Learned estimates of DFT results for known or invented materials (not first-principles results):

According to ML-r2SCAN with hybrid band edges, an a-B0.8Y0.2S1.5/SiGe3 stack (remark: a learned potential made the glass; this method failed a lab check) has a conduction band offset (insulator relative to the semiconductor) of 2.1 eV.